Calculated results with some random noise added

crystal; system; theory; remark; result
α-Al2O3; complex of Ge at an Al site and Mg replacing an Al atom; approximate HSE06; "some electrons of Ge_Al–Mg_Al(-3) may be the host's own; some electrons of Ge_Al–Mg_Al(-4) may be the host's own"; -3/-4 level below the conduction band minimum 0.03 eV
polar orthorhombic HfO2; single Ti atom replacing Hf immediately neighbouring one Y atom in place of a host Hf atom; approximate HSE06; -; transition level for -1/-2 relative to the VBM 4.29 eV